Sm₂TaTi (P2₁/m) was studied in ML-r2SCAN, where its energy of the lowest-lying plasmon equals 14 eV.

Within ML-r2SCAN, Sc₃SiS₂ (P2₁/c) is found to have an energy of the lowest-lying plasmon of 18 eV.

Y₄RuIn₃ (P4/mmm) was studied in ML-r2SCAN, where its energy of the lowest-lying plasmon equals 12 eV.

Within ML-r2SCAN, Rh2NiAl (P21/m) is found to have an energy of the lowest-lying plasmon of 19 eV.